Estimated by a model fitted to DFT

ML-estimated r2SCAN+rVV10 run on cubic Rb₂PtCl₆ (100) deposited on tetragonal Ba₂ZrO₄ (001) finished: work of separation = 0.24 J/m²
ML-estimated r2SCAN+rVV10 run on cubic AuZn (110) deposited on trigonal Ta₂C (011̄1) finished: work of separation = 2.79 J/m²
ML-estimated r2SCAN+rVV10 run on hexagonal Ti (0001) deposited on orthorhombic Rb₂Se₃ (110) (remark: this method failed a lab check: work of separation) finished: work of separation = 2.21 J/m²
ML-estimated r2SCAN+rVV10 run on monoclinic Ni₃Sn₄ (001) deposited on tetragonal WSi₂ (001) finished: work of separation = 2.42 J/m²
ML-estimated r2SCAN+rVV10 run on Zr(0001) on Sr-ended SrMoO3(001) (cubic perovskite structure) (remark: this method has passed no lab check, and failed one on pairs that react) finished: work of separation = 1.94 J/m²
ML-estimated r2SCAN+rVV10 run on Pbam Y4C5(010) on Fm-3m YH2(111) finished: work of separation = 2.38 J/m²
ML-estimated r2SCAN+rVV10 run on CaF₂ (110) with a Pb (111) overlayer (remark: this method failed a lab check: a work of adhesion's change between two substrates) finished: work of separation = 0.33 J/m²
ML-estimated r2SCAN+rVV10 run on trigonal TiSe₂ (0001) deposited on orthorhombic Y₃TaO₇ (110) (remark: this method failed a lab check: work of separation) finished: work of separation = 0.58 J/m²
ML-estimated r2SCAN+rVV10 run on orthorhombic InI (010) deposited on tetragonal ZnGa₂S₄ (100) finished: work of separation = 0.23 J/m²
ML-estimated r2SCAN+rVV10 run on Pm-3m HoRh(100) on Fm-3m Al(100) finished: work of separation = 4.1 J/m²
ML-estimated r2SCAN+rVV10 run on hexagonal Nb₃S₄ (101̄0) deposited on monoclinic MgV₂O₆ (001) (remark: this method failed a lab check: work of separation) finished: work of separation = 1.72 J/m²
ML-estimated r2SCAN+rVV10 run on rhombohedral RbSmS₂ (112̄0) deposited on trigonal La₂O₃ (011̄1) finished: work of separation = 1.01 J/m²
ML-estimated r2SCAN+rVV10 run on Pm-3m YbHg(110) on I-42d CuInSe2(101) (remark: this method failed a lab check: work of separation) finished: work of separation = 1.79 J/m²
ML-estimated r2SCAN+rVV10 run on fcc Cu (110) deposited on fcc Rh (110) finished: work of separation = 4.04 J/m²
ML-estimated r2SCAN+rVV10 run on trigonal Ta₂C (011̄1) deposited on cubic Sc₃InN (110) finished: work of separation = 2.2 J/m²
ML-estimated r2SCAN+rVV10 run on TiSi₂ (010) [Fddd] deposited on tetragonal Ni₃P (101) finished: work of separation = 3.56 J/m²
ML-estimated r2SCAN+rVV10 run on cubic AcH₂ (111) deposited on hexagonal Ru₇B₃ (0001) finished: work of separation = 3.11 J/m²
ML-estimated r2SCAN+rVV10 run on β-Ta₂N (0001) deposited on rhombohedral Bi (0001) finished: work of separation = 1.59 J/m²
ML-estimated r2SCAN+rVV10 run on Td-WTe₂ (001) deposited on SnSe (100) [Pnma] (remark: this method failed a lab check: work of separation) finished: work of separation = 0.35 J/m²
ML-estimated r2SCAN+rVV10 run on Fdd2 Sr3P4(100) on F-43m BeTe(100) finished: work of separation = 1.32 J/m²
ML-estimated r2SCAN+rVV10 run on Fm-3m ThN(100) on R-3m PtCoO2(0001) finished: work of separation = 5.3 J/m²
ML-estimated r2SCAN+rVV10 run on hexagonal PtSn (101̄0) deposited on cubic K₂SiF₆ (110) (remark: this method failed a lab check: work of separation) finished: work of separation = 0.31 J/m²
ML-estimated r2SCAN+rVV10 run on rhombohedral RbDyO₂ (101̄1) deposited on chalcopyrite CuBS₂ (110) finished: work of separation = 0.66 J/m²
ML-estimated r2SCAN+rVV10 run on Ti(0001) on W-ended WC(0001) (tungsten carbide structure) (remark: this method has passed no lab check, and failed one on pairs that react) finished: work of separation = 5.27 J/m²
ML-estimated r2SCAN+rVV10 run on R-3m KSmS2(0001) on Fm-3m Li2S(111) finished: work of separation = 0.39 J/m²
ML-estimated r2SCAN+rVV10 run on V(110) on Y2Si2O7(110) (thortveitite structure) (remark: this method failed a lab check: a work of adhesion's change between two substrates) finished: work of separation = 1.64 J/m²
ML-estimated r2SCAN+rVV10 run on monoclinic YTaO₄ (001) deposited on orthorhombic PtO₂ (100) finished: work of separation = 2 J/m²
ML-estimated r2SCAN+rVV10 run on tetragonal MoSi₂ (101) deposited on trigonal Te (101̄0) (remark: this method failed a lab check: work of separation) finished: work of separation = 1.4 J/m²
ML-estimated r2SCAN+rVV10 run on Fm-3m Au(111) on Pnnm FeSe2(010) (remark: this method failed a lab check: work of separation) finished: work of separation = 1.07 J/m²
ML-estimated r2SCAN+rVV10 run on cubic BeS (110) deposited on rhombohedral KTbS₂ (101̄4) finished: work of separation = 0.35 J/m²
ML-estimated r2SCAN+rVV10 run on cubic ZrC (100) deposited on tetragonal Nb₄O₅ (101) finished: work of separation = 2.14 J/m²
ML-estimated r2SCAN+rVV10 run on orthorhombic RuB₂ (001) deposited on zircon-type HfSiO₄ (110) (remark: this method failed a lab check: work of separation) finished: work of separation = 1.47 J/m²